Formula; Symmetry; Functional; Phonon-limited resistivity at 300 K [μΩ cm]
Y3TaCr4; Pm-3m; ML-r2SCAN; 62
hexagonal Sn20Ge4AuF3; P6_3/mmc, no. 194; ML-PBEsol; 74
orthorhombic Zn2Au4Dy3; Amm2, no. 38; ML-PBEsol+SOC; 47
triclinic Nb4P3N; P1, no. 1; ML-PBEsol+SOC; 56